According to ML-r²SCAN+U, PrFeSbO$_6$ [P-1, no. 2] has a mean electron effective mass of 4.4 electron masses.

According to ML-r2SCAN meta-GGA, Nd$_3$Si$_2$O$_8$Cl [C2/c, no. 15] has a mean electron effective mass of 1.18 electron masses.

According to ML-r2SCAN meta-GGA, Li$_3$TiZnAuF$_{13}$ [R3, no. 146] has a mean electron effective mass of 18.9 electron masses.

According to ML-r2SCAN meta-GGA, Rb$_6$Ca$_2$NbCl$_2$F$_{13}$ [Cc, no. 9] has a mean electron effective mass of 29 electron masses.

At the ML-r²SCAN+rVV10 level, Cs2Rb3TlIn2I8 [C2/m] shows a mean electron effective mass of 0.61 electron masses.

At the ML-r2SCAN meta-GGA level, SbAs$_4$O$_{12}$ [P-1, no. 2] shows a mean electron effective mass of 0.90 electron masses.

According to ML-r²SCAN+U, CuSc2O4 [Imma] has a mean electron effective mass of 6.5 electron masses.

According to ML-r2SCAN meta-GGA, Na$_2$CuMgF$_6$ [P2$_1$/c, no. 14] has a mean electron effective mass of 25.9 electron masses.

At the ML-r2SCAN meta-GGA level, CaAg$_2$GeS$_4$ [I-42m, no. 121] shows a mean electron effective mass of 0.262 electron masses.

According to ML-r²SCAN+U, the terbium copper gallium oxide TbCu3Ga4O12 [Im-3, No. 204] has a mean electron effective mass of 11.4 electron masses.

At the ML-r2SCAN meta-GGA level, Sr3USc2P6 [C2/m] shows a mean electron effective mass of 9.4 electron masses.

According to ML-r²SCAN, without spin-orbit coupling, over all directions, GaSiSe [P-3m1, no. 164] has a mean electron effective mass of 0.254 electron masses.

At the ML-r²SCAN+rVV10 level, ordered Sr$_3$BiSb$_{0.5}$P$_{0.5}$ [R-3, no. 148] shows a mean electron effective mass of 0.167 electron masses.

At the ML-r²SCAN+rVV10 level, MgZn2Cl6 [P-31m] shows a mean electron effective mass of 0.43 electron masses.

According to ML-r²SCAN+rVV10, GdYO2Br2 [P4mm] has a mean electron effective mass of 6.9 electron masses.

At the ML-r2SCAN meta-GGA level, Be$_2$(AlO$_3$)I [R-3c, no. 167] shows a mean electron effective mass of 0.47 electron masses.

At the ML-r2SCAN meta-GGA level, Mg$_{14}$FeCuW$_3$O$_{25}$ [Pc, no. 7] shows a mean electron effective mass of 7.6 electron masses.

According to ML-r²SCAN+U, RaMnF$_6$ [R-3m, no. 166] has a mean electron effective mass of 5.3 electron masses.

According to ML-r2SCAN meta-GGA, Ba$_2$NbP$_3$ [Cmce, no. 64] has a mean electron effective mass of 0.57 electron masses.

At the ML-r²SCAN+rVV10 level, BaBiAlS$_4$ [P2$_1$/m, no. 11] shows a mean electron effective mass of 0.73 electron masses.

According to ML-r2SCAN meta-GGA, Y$_2$O$_2$(CO$_3$) [C2/c, no. 15] has a mean electron effective mass of 1.38 electron masses.

At the ML-r²SCAN+rVV10 level, Cs$_6$Sn$_2$GeBr$_9$Cl$_3$ [I-4m2, no. 119] shows a mean electron effective mass of 0.37 electron masses.

According to ML-r2SCAN meta-GGA, La$_2$Al$_4$O$_9$ [Immm, no. 71] has a mean electron effective mass of 0.83 electron masses.

According to ML-r²SCAN+rVV10, C$_{20}$H$_{34}$N$_4$O$_{18}$U$_2$ [P-1, no. 2] has a mean electron effective mass of 38 electron masses.

At the ML-r²SCAN+U level, Ag9Co2O7 [Pca21] shows a mean electron effective mass of 0.90 electron masses.

According to ML-r2SCAN meta-GGA, CsZn2(AlO3)F2 [R32] has a mean electron effective mass of 0.46 electron masses.

At the ML-HSE06 hybrid DFT level, YScPt2O6 [P-1] shows a mean electron effective mass of 1.27 electron masses.

At the ML-r2SCAN meta-GGA level, BaAcReN4 [P21/m] shows a mean electron effective mass of 1.11 electron masses.

At the ML-r²SCAN+rVV10 level, ordered Cs$_{1.5}$Na$_{0.5}$CdBr$_4$ [P-3m1, no. 164] shows a mean electron effective mass of 0.42 electron masses.

At the ML-r²SCAN+rVV10 level, C$_{16}$H$_{10}$Ag$_4$ [P-1, no. 2] shows a mean electron effective mass of 1.16 electron masses.

At the ML-r2SCAN meta-GGA level, FrRuF6 [Cc] shows a mean electron effective mass of 31 electron masses.

According to ML-r2SCAN meta-GGA, Na$_4$Ca$_3$Ga$_5$Ge$_6$BrO$_{24}$ [P-43n, no. 218] has a mean electron effective mass of 0.43 electron masses.